Surrogate-model predictions

Task: estimate the surrogate r²SCAN+rVV10 result for the Xe (111) (Fm-3m)/Cu$_2$CdSiS$_4$ (010) (Pmn2$_1$) interface.
Answer: W$_{sep}$ 0.21 J/m²

Q: What does surrogate r²SCAN+rVV10 give for the AlB$_2$ (0001) (P6/mmm)/TaN (10-11) (P-6m2) interface?
A: The W$_{sep}$ is 4.49 J/m².

Q: What does surrogate r²SCAN+rVV10 give for the Ni (100) (Fm-3m)/TaB$_2$ (10-11) (P6/mmm) interface?
A: The W$_{sep}$ is 4.13 J/m².

Q: What does surrogate r²SCAN+rVV10 give for the Ca$_3$WO$_6$ (001) (P2$_1$/c)/LiAlGe (110) (F-43m) interface?
A: The W$_{sep}$ is 1.11 J/m².

Task: estimate the surrogate r²SCAN+rVV10 result for the Co$_2$FeGa (111) (Fm-3m)/YGe (111) (Cmcm) interface.
Answer: W$_{sep}$ 3.29 J/m²

Q: What does surrogate r²SCAN+rVV10 give for the Sb (0001) (R-3m)/MoP (10-10) (P-6m2) interface?
A: The W$_{sep}$ is 0.77 J/m².

Q: What does surrogate r²SCAN+rVV10 give for the TiGa$_3$ (101) (I4/mmm)/Nb$_2$O$_5$ (111) (C2/c) interface (remark: this method failed a lab check: work of separation)?
A: The W$_{sep}$ is 1.21 J/m².

Task: estimate the surrogate r²SCAN+rVV10 result for the Bi$_2$OS$_2$ (001) (P4/nmm)/CaCd$_2$Sb$_2$ (0001) (P-3m1) interface.
Answer: W$_{sep}$ 0.51 J/m²

Task: estimate the surrogate r²SCAN+rVV10 result for the InTe (111) (Fm-3m)/YB$_2$ (10-10) (P6/mmm) interface.
Answer: W$_{sep}$ 2.1 J/m²

Task: estimate the surrogate r²SCAN+rVV10 result for Co (0001) on NiSi$_2$ (110) (remark: this method has passed no lab check, and failed one on pairs that react).
Answer: W$_{sep}$ 4.07 J/m²

Task: estimate the surrogate r²SCAN+rVV10 result for the Zr$_5$Te$_4$ (100) (I4/m)/Pt (110) (Fm-3m) interface.
Answer: W$_{sep}$ 3.59 J/m²

Task: estimate the surrogate r²SCAN+rVV10 result for the TiSi$_2$ (021) (Cmcm)/Ta$_5$B$_6$ (111) (Cmmm) interface.
Answer: W$_{sep}$ 3.3 J/m²

Q: What does surrogate r²SCAN+rVV10 give for the Pt$_3$Si (10-1) (C2/m)/CuGaS$_2$ (101) (I-42d) interface (remark: this method failed a lab check: work of separation)?
A: The W$_{sep}$ is 1.35 J/m².

Q: What does surrogate r²SCAN+rVV10 give for the LaCu$_2$ (0001) (P6/mmm)/TaNi$_2$ (112) (I4/mmm) interface?
A: The W$_{sep}$ is 3.57 J/m².

Task: estimate the surrogate r²SCAN+rVV10 result for the Fe$_3$Al$_2$Si$_4$ (010) (Cmcm)/Nb$_3$Pt (110) (Pm-3n) interface.
Answer: W$_{sep}$ 4.26 J/m²

Q: What does surrogate r²SCAN+rVV10 give for Pm-3n Nb3Pt(100) on Pnma NiGe(011)?
A: The W$_{sep}$ is 3.93 J/m².